# Surrogate-model predictions for real and hypothetical materials (not first-principles results)

Within ML-r²SCAN, InPd3Sn [Imma] is found to have a daylight transmittance of a 10 nm film of 34 %.

Ge5Bi2Pd12Pt [Pmmm] was studied in ML-r²SCAN, where its daylight transmittance of a 10 nm film equals 23 %.

Within ML-r²SCAN, LaRh2Sn4 [Pnma] is found to have a daylight transmittance of a 10 nm film of 22 %.

Within ML-r²SCAN, CoNi15Al4 [Cm] is found to have a daylight transmittance of a 10 nm film of 21 %.

Within ML-r²SCAN, Sc6CrSb4P2 [Pmma] is found to have a daylight transmittance of a 10 nm film of 30 %.

Within ML-r²SCAN, LaPd2Al8 [C2/m] is found to have a daylight transmittance of a 10 nm film of 17 %.

Within ML-r²SCAN, Y2Pt4AuSb3 [P-4m2] is found to have a daylight transmittance of a 10 nm film of 31 %.

Within ML-r²SCAN, Sr2PtZn4Ga3 [P-4m2] is found to have a daylight transmittance of a 10 nm film of 26 %.

Within ML-r²SCAN, Cu2LaSn [P4/mmm] is found to have a daylight transmittance of a 10 nm film of 26 %.

La6AuN2 [C2/m] was studied in ML-r2SCAN+rVV10, where its daylight transmittance of a 10 nm film equals 38 %.

Sr5AuMn2O [P4/mmm] was studied in ML-r2SCAN+rVV10, where its daylight transmittance of a 10 nm film equals 48 %.

La6As5Te [C2/m] was studied in ML-r2SCAN+rVV10, where its daylight transmittance of a 10 nm film equals 45 %.